At the ML-hybrid DFT (HSE06) level, Zr3Ta2Cd3Ge2As6O31 (C2/c) shows a predicted band gap of 4.36 eV. According to ML-hybrid DFT (HSE06), Li3Se2 (R-3) has a predicted band gap of 2.26 eV. According to ML-hybrid DFT (HSE06), BaSnTiSbBi (R3m) has a predicted band gap of 0.06 eV. At the ML-G0W0 with spin-orbit coupling level, TbAl3Se6 (P2/m) (remark: 4f levels left out) shows a predicted band gap of 2.90 eV. According to ML-hybrid DFT (HSE06), RaLa2HfO6 (R3) has a predicted band gap of 5.16 eV. According to ML-G0W0 with spin-orbit coupling, ordered Cd2Si0.5Ge0.5S4 (I-4) has a predicted band gap of 3.20 eV. At the ML model of an optimally tuned hybrid with spin-orbit coupling level, CaI2 (calcium diiodide) (P63mc) shows a predicted band gap of 5.71 eV. At the ML-HSEsol level, Cs4Ga2Br3Se9 (P4mm) shows a predicted band gap of 2.08 eV. At the ML-hybrid DFT (HSE06) level, KTl(SeH)2 (I4/m) shows a predicted band gap of 2.31 eV. At the ML-hybrid DFT (HSE06) level, LaSnSbO6 (Pna21) shows a predicted band gap of 4.18 eV. At the ML-HSE06+D3 level, Zn2HgTe3 (Cc) shows a predicted band gap of 1.48 eV. At the ML-hybrid DFT (HSE06) level, Ta3O2 (P4/mmm) shows a predicted band gap of 0.00 eV. According to ML-hybrid DFT (HSE06), Mn2CoPt4Cu (P4mm) has a predicted band gap of 0.00 eV. According to ML-GW (G0W0 from HSE06), Tl3In11GeBi6S31 (P21/c) has a predicted band gap of 2.08 eV. According to ML-hybrid DFT (HSE06), Ca6Cu5RhF24 (P-1) has a predicted band gap of 2.64 eV. At the ML-hybrid DFT (HSE06) level, PdTi2S6 (P-1) shows a predicted band gap of 0.81 eV. At the ML-hybrid DFT (HSE06) level, Mg3ZnO4 (Pm-3m) shows a predicted band gap of 4.12 eV. According to ML-hybrid DFT (HSE06), C16H12MnN2O4 (Pbcm) has a predicted band gap of 2.74 eV. At the ML-hybrid DFT (HSE06) level, CaMgSn2S4O16 (P-3m1) shows a predicted band gap of 5.14 eV. According to ML-hybrid DFT (HSE06), BaCa2Ge3O9 (Cc) has a predicted band gap of 5.16 eV. At the ML-DD-r2SCANH with spin-orbit coupling level, Zn3MoO6 (P-421m) shows a predicted band gap of 3.73 eV. At the ML-hybrid DFT (HSE06) level, Fr3CsW4O14 (C2) shows a predicted band gap of 5.14 eV. According to ML-hybrid DFT (HSE06), NaZn3AlS5 (P212121) has a predicted band gap of 3.73 eV. According to ML-hybrid DFT (HSE06), Zr2O(AsO4)2 (Cmce) has a predicted band gap of 6.01 eV.